Estimates, from a fitted model

For each compound: ML-estimated band gap [electron volts]; ML-estimated bulk modulus B [GPa]
La<sub>0.52</sub>Y<sub>0.48</sub>H<sub>3</sub>, 2.3 72
Bi<sub>0.54</sub>Y<sub>0.46</sub>VO<sub>4</sub>, 2.6 114
Zn<sub>3</sub>Li<sub>2</sub>K<sub>2</sub>Si<sub>5</sub>P<sub>10</sub>, 2.1 53
MgInO<sub>3</sub>, 3.9 160
Hg7.42Cd0.08As4Cl6, 1.8 29.6
ZnLaCsSe<sub>3</sub>, 2.8 22.4
Sr2V4(TeO6)3, 2.5 56
La<sub>0.69</sub>Bi<sub>1.31</sub>S<sub>3</sub>, 1.1 51
K<sub>2.7</sub>Na<sub>0.3</sub>Sb, 1.1 15.2
In2Bi3S7F, 1.4 48.9
MgSi<sub>0.9</sub>Ge<sub>0.1</sub>P<sub>2</sub>, 2.2 80
Sn<sub>0.04</sub>Ge<sub>0.96</sub>S, 1.5 35.5
In<sub>1.88</sub>Ga<sub>0.12</sub>HgS<sub>4</sub>, 1.9 69
MnLi<sub>3</sub>HN<sub>3</sub>, 1.7 47.6
Ca<sub>0.05</sub>Eu<sub>0.95</sub>ZnS<sub>4</sub>Ge, 2.5 44.7
Ca<sub>3</sub>CS, 1.4 61
Cu<sub>1.94</sub>Li<sub>0.06</sub>ZnSnS<sub>4</sub>, 1.5 71
Rb<sub>1.8</sub>Cs<sub>0.2</sub>S, 2.9 18.5
Br<sub>0.2</sub>N<sub>0.8</sub>, 4.2 7.0
P<sub>12</sub>O<sub>29</sub> (Cmcm), 8.0 42.2
Er(CuS)3, 1.7 80
MnTeSe, 1.0 43.5
Cs2SnBr0.77Cl5.23, 4.1 10.8
Na<sub>0.85</sub>Li<sub>0.15</sub>InTe<sub>2</sub>, 1.5 22.1
K<sub>3</sub>Fe<sub>0.02</sub>Ga<sub>2.98</sub>Ge<sub>7</sub>S<sub>20</sub>, 3.1 27.3
Ti<sub>3</sub>La<sub>2</sub>BaS<sub>10</sub>, 0.9 63
Tl<sub>3</sub>NaSe<sub>5</sub>, 1.1 25.0
H<sub>2</sub>Se (hydrogen selenide), 4.2 7.9
Mg<sub>4</sub>Ge<sub>0.97</sub>Sn<sub>0.03</sub>S<sub>6</sub>Pt<sub>0.005</sub>, 3.3 54
Na<sub>0.4</sub>Rb<sub>0.6</sub>F, 10.1 34.4
ZnNa<sub>2</sub>Si<sub>3</sub>S<sub>8</sub>, 4.0 28.2
AgIn<sub>0.96</sub>Ga<sub>0.04</sub>Se<sub>2</sub>, 1.3 44.7